compound  space group  system  method  remark  result
junction between Sn0.0625Ge0.9375 and Al0.375Ga0.625As0.9375Sb0.0625, coherently strained to (110)-oriented GaAs  -  -  ML-HSE06 with spin–orbit coupling  this method failed a lab check  electron barrier from the first layer into the second 0.35 eV
Lu0.6In0.4O1.29N0.14/4H-SiC  -  -  ML-r2SCAN with hybrid band edges  a learned potential made the glass; this method failed a lab check  electron barrier -1.30 eV
W3Y2O12  No. 32  Te dopant on an Y site  ML-r2SCAN with HSE06 band edges  further charges may be stable  transition level above valence band (+1/0) 3.68 eV
Pb2PdAs2O8  No. 12  -  ML-r2SCAN  -  static dielectric constant 16.5
AgYGe  No. 186  (10-12) surface plane  ML-r2SCAN  -  adsorption energy of Cl by r2SCAN -2.92 eV
MnBa2Si2O7  No. 15  -  ML-r2SCAN  -  hole mass 25.4 m_e
1T-PtTe2(0001)/pyrite CuS2(100) interface  -  -  ML-r2SCAN+rVV10  this method failed a lab check  work of separation 0.46 J/m²
InZr3N  No. 63  (021) surface plane  an ML model of the study of adsorption in HSE06 (starting from r2SCAN+rVV10's structures)  -  adsorption energy of O by HSE06 -3.02 eV
InGa2Sb3  Cc  Bi on Sb's site, in the growth that favours it most  ML-r2SCAN+rVV10 with HSE06 band edges  further charges may be stable  formation energy with Fermi level in mid gap 0.29 eV
As4P6Se15  No. 12  -  ML-r2SCAN+rVV10, without spin-orbit coupling, over all directions  -  mean electron effective mass 0.80 electron masses
FeLi2Sb4O13  No. 173  -  ML-r2SCAN  -  mean lattice thermal conductivity with one isotope of each element at 300 K by the Boltzmann equation in r2SCAN 5.7 W/(m K)
Zn4Ni5Ge3Pt6Rh42  No. 123  -  ML-r2SCAN  -  plasma frequency 3.85 eV
Ge  Fd-3m  interstitial H, in the growth that favours it most  ML-r2SCAN with HSE06 band edges  further charges may be stable  formation energy with Fermi level in mid gap 2.07 eV
cubic SiC2N4(110)/cubic SrTiO3(110) interface  -  -  ML-r2SCAN+rVV10  this method failed a lab check  work of separation 0.95 J/m²
Au3In  No. 166  (0001) surface plane  an ML model of the study of adsorption in HSE06 (starting from r2SCAN+rVV10's structures)  -  adsorption energy of CO by HSE06 -0.08 eV
single-layer HfS2/AuIn2(111)  -  -  ML-r2SCAN+rVV10  -  unrelaxed work of separation 0.50 J/m²